Estimates, from a fitted model

Columns: ML-estimated thermal conductivity [W/(m K)]; ML-estimated characteristic Debye temperature [K]; ML-estimated formation enthalpy [eV per atom]; ML-estimated Young's modulus E [GPa]; ML-estimated bulk modulus B [GPa]
Li2Nd9V2Ga3O24 1.8 421 -3.19 150 128